Calculated results with some random noise added

approximate DFT-HSE06 predicts that interstitial H next to interstitial O in beta-Si3N4 [P63/m] (remark: the host may rearrange around O_i(-2)) has a pair binding energy (positive means attraction) for H(i)′ + O(i)′′ ⇌ (H(i)–O(i))′′′ of -0.61 eV.
approximate DFT-HSE06 predicts that a defect pair of H in an interstitial position and H in an interstitial position (H(i)–H(i)) in alpha-Al2O3 [No. 167] has a pair binding energy (positive means attraction) for H(i)^{•} + H(i)^{•} ⇌ (H(i)–H(i))^{••} of 0.35 eV.
approximate DFT-HSE06 gives a defect pair of Li in an interstitial position and substitutional C on the Si site (Li(i)–C(Si)) in quartz (SiO2) [No. 154] (remark: C_Si–Li_i can rearrange into a lower defect) a pair binding energy (positive means attraction) for C(Si)^{×} + Li(i)^{×} ⇌ (C(Si)–Li(i))^{×} of 2.09 eV.
approximate DFT-HSE06 predicts that a defect pair of substitutional La on the Zr site and substitutional C on the O site (La(Zr)–C(O)) in monoclinic ZrO2 has a pair binding energy (positive means attraction) for neutral pair from neutral constituents of 3.23 eV.
approximate DFT-HSE06 predicts that a defect pair of substitutional Sn on the Zn site and substitutional Sn on the Zn site (Sn(Zn)–Sn(Zn)) in wurtzite ZnO [No. 186] has a pair binding energy (positive means attraction) for E_F at the CBM of -0.07 eV.
approximate DFT-HSE06 predicts that a defect pair of a missing C atom and substitutional Sc on the Si site (v(C)–Sc(Si)) in 4H-SiC [No. 186] has a pair binding energy (positive means attraction) for Sc(Si)′ + v(C)′ ⇌ (Sc(Si)–v(C))′′ of 2.09 eV.
approximate DFT-HSE06 predicts that a divacancy (V2) (v(C)–v(C)) in diamond (C) has a pair binding energy (positive means attraction) for neutral pair from neutral constituents of 3.06 eV.
approximate DFT-HSE06 predicts that Al on Zr's site next to Sr on Hf's site in HfZrO4 [Pc] (an ordered alloy) (remark: the host may rearrange around Al_Zr–Sr_Hf(0)) has a pair binding energy (positive means attraction) for neutral pair from neutral constituents of 1.11 eV.